Properties predicted by machine learning (not simulated directly):

compound, theory, remark, work of separation [J/m²]
tetragonal Nb5Te4(100)/cubic CdTe(111)B stack, ML-r2SCAN+rVV10, this method failed a lab check, 0.35
tetragonal Ba4As2O(101)/monoclinic AlGa3N4(010) [wurtzite (11-20)] stack, ML-r2SCAN+rVV10, this method failed a lab check, 1.15
"tetragonal Ba2Nb5O9(001)/cubic Si(111) stack, coincidence cell 3", ML-r2SCAN+rVV10, this method failed a lab check, 1.51
orthorhombic InBr(010)/hexagonal BaAgP(0001) stack, ML-r2SCAN+rVV10, this method failed a lab check, 0.73
cubic MgAu(110)/tetragonal Si3Ge(112) [diamond structure (110)] stack, ML-r2SCAN+rVV10, this method failed a lab check, 2.04
Pmn21 Cu2CdSiSe4(110) on Pnma LaCrO3(100), ML-r2SCAN+rVV10, this method failed a lab check, 0.77
cubic Fe(100)/orthorhombic PtGe2(010) stack, ML-r2SCAN+rVV10, this method failed a lab check, 2.91
rock-salt LaBi(100)/rhombohedral LaAlO3(10-14) stack, ML-r2SCAN+rVV10, this method failed a lab check, 0.91
"trigonal La2O2S(01-11)/tetragonal CuInSe2(110) stack, coincidence cell 2", ML-r2SCAN+rVV10, this method failed a lab check, 0.63
hexagonal V2AlC(10-10)/cubic K2PdCl6(111) stack, ML-r2SCAN+rVV10, this method failed a lab check, 1.24
antiperovskite K3AuO(110)/cubic PtAl(100) stack, ML-r2SCAN+rVV10, this method failed a lab check, 1.16
tetragonal InGaP2(100) [zincblende (110)]/hexagonal BN(0001) stack, ML-r2SCAN+rVV10, this method failed a lab check, 0.27
"fcc Ag(110)/cubic ErNiSb(110) stack, coincidence cell 2", ML-r2SCAN+rVV10, this method failed a lab check, 1.94
orthorhombic BaCO3(001)/cubic LaSe(100) stack, ML-r2SCAN+rVV10, this method failed a lab check, 0.67
"trigonal BaMg2As2(0001)/cubic C(110) stack, coincidence cell 2", ML-r2SCAN+rVV10, this method failed a lab check, 1.51
rock-salt MgO(100)/MAX-phase V2GaC(0001) stack, ML-r2SCAN+rVV10, this method failed a lab check, 1.43
rhombohedral KDyS2(10-14)/cubic CdSe(100) stack, ML-r2SCAN+rVV10, this method failed a lab check, 0.69
fcc Co(100)/body-centered tetragonal In(101) stack, ML-r2SCAN+rVV10, this method failed a lab check, 2.52
cubic KBr(100)/cubic V3Ge(110) stack, ML-r2SCAN+rVV10, this method failed a lab check, 0.82
P42/mnm TaO2(100) on P21/c LaVO4(010), ML-r2SCAN+rVV10, this method failed a lab check, 1.32
rock-salt HoS(100)/rhombohedral MgCN2(01-12) stack, ML-r2SCAN+rVV10, this method failed a lab check, 0.56
fcc Ag(110)/rock-salt ErAs(100) stack, ML-r2SCAN+rVV10, this method failed a lab check, 1.37
fcc Au(100)/tetragonal WO3(001) stack, ML-r2SCAN+rVV10, this method failed a lab check, 0.49
rhombohedral Sb2Te3(0001)/zircon-type TbVO4(100) stack, ML-r2SCAN+rVV10, this method failed a lab check, 0.31
P63/mmc BN(0001) on P63mc BeO(10-10), ML-r2SCAN+rVV10, this method failed a lab check, 0.37
F-43m TiPtGe(110) on P-6m2 MoP(10-10), ML-r2SCAN+rVV10, this method failed a lab check, 3.09
hexagonal Ti2InN(0001)/cubic MgSe(100) stack, ML-r2SCAN+rVV10, this method failed a lab check, 1.73
trigonal Cs2PtC2(10-10)/cubic BaSnO3(100) stack, ML-r2SCAN+rVV10, this method failed a lab check, 0.77
cubic ZrRu(110)/rock-salt MgO(100) stack, ML-r2SCAN+rVV10, this method failed a lab check, 1.02
orthorhombic TiSi(001)/tetragonal FeNi(101) stack, ML-r2SCAN+rVV10, this method failed a lab check, 3.53
"Im-3m W(110) on Pnma BaSi2O5(100), fit 2", ML-r2SCAN+rVV10, this method failed a lab check, 0.45
δ-NbN(100)/SiO2(001) [P41212] stack, ML-r2SCAN+rVV10, this method failed a lab check, 1.94